Surrogate-model predictions

Fd-3m MgCu2(111) deposited on P-3m1 TiSe2(0001)
functional: estimated r2SCAN+rVV10
work of separation: 1.2 J/m^2

Pm-3m TbHg(100) deposited on Fm-3m HfC(100)
functional: estimated r2SCAN+rVV10
work of separation: 2.4 J/m^2

Pnnm NiSb2(010) deposited on Pnna GeAsSe(001)
functional: estimated r2SCAN+rVV10
remark: this method failed a lab check: work of separation
work of separation: 0.3 J/m^2

Fm-3m Yb(111) deposited on Fm-3m RbBr(100)
functional: estimated r2SCAN+rVV10
remark: this method failed a lab check: work of separation
work of separation: 0.3 J/m^2

Pm-3m Ti3InN(111) deposited on Pmmn Cu3Al(100)
functional: estimated r2SCAN+rVV10
work of separation: 3.3 J/m^2

Pbcn Rh2O3(100) deposited on Pnma Sb2S3(100)
functional: estimated r2SCAN+rVV10
work of separation: 1.1 J/m^2

K(110) on a rock salt-structured NbC(001) substrate
functional: estimated r2SCAN+rVV10
remark: this method has passed no lab check, and failed one on pairs that react
work of separation: 0.7 J/m^2

Ti(0001) on a CrB-structured YSi(010) substrate
functional: estimated r2SCAN+rVV10
remark: this method has passed no lab check, and failed one on pairs that react
work of separation: 2.5 J/m^2

Fd-3m LiZn(110) deposited on Cmcm Gd3NbO7(100)
functional: estimated r2SCAN+rVV10
remark: this method failed a lab check: work of separation
work of separation: 1.5 J/m^2

P63/mmc AuSn(10-10) deposited on P-3m1 CaMg2As2(10-11)
functional: estimated r2SCAN+rVV10
remark: this method failed a lab check: work of separation
work of separation: 0.9 J/m^2

Fm-3m Al(110) on Pnma La2TiO5(001)
functional: estimated r2SCAN+rVV10
remark: this method failed a lab check: work of separation
work of separation: 1.6 J/m^2

P4/mmm Ba2Nb5O9(001) deposited on I-4 Ni3P(110)
functional: estimated r2SCAN+rVV10
work of separation: 1.6 J/m^2

P-3m1 SrZn2P2(0001) on P63/mmc WS2(0001)
functional: estimated r2SCAN+rVV10
work of separation: 0.4 J/m^2

P2/c NiWO4(120) deposited on I4/mmm Bi2O2Se(112)
functional: estimated r2SCAN+rVV10
work of separation: 0.8 J/m^2

Pnma SrRuO3(100) deposited on P6/mmm HfB2(0001)
functional: estimated r2SCAN+rVV10
work of separation: 4.2 J/m^2

Im-3m W(110) deposited on I4/mcm Nb5Si3(101)
functional: estimated r2SCAN+rVV10
work of separation: 4.6 J/m^2